Estimates, from a fitted model

Each compound, then its ML-estimated volume per atom [Å³/atom]
Cs₄HfFeCuF₁₃: 18.0
Sn₀.₄₃Ca₀.₅₇Se: 27
RbSn₂As₃S₁₂: 26
CsKH₂C₂O₄: 15.4
Cs₂TiP₂ (Ibam, #72): 34
Cr₂Te₇Cl₁.₈Br₄.₂: 30
Ho₂Cd₀.₉₉Mn₀.₀₁S₄: 25
Cs₃CaFeAs₄O₁₄: 17.2
KGaO3Br5: 28
Ba2Co12P7: 13.4
Nd₃Sm₃Br₁₃: 31
CrH₂Pb₃OBr₉: 26
Zn₀.₉₆Mo₀.₀₄S: 19.9
Sb₂.₈Nb₄.₂Se₈F₃₅: 17.7
InHf₆S₈: 19.6
V₂S₂O₃: 15.5
Zr₂Se₃N₂: 19.1
DyPdAl2: 18.7
AlB₈P₂H₂₇C₆Se: 10.3
SbIr: 18.9
Li2PdCl6: 21
Rh₇Ga₂O₁₅: 10.5
ZnRb₂PF₄O₃: 15.7
CrAu: 15.8
CrSeI: 26
BaCe₉Si₈Cl₃O₂₉: 14.3
Sm₂Ti₂Se₂O₅: 16.0
NbPO₄: 12.7
Co₁₅Mn₁₂Cl₁₀O₃₄: 13.1
SmCuSb₃: 24
Al₂AgS₅Tl (Pbca, #61): 23
NaPO₃NH₃: 10.2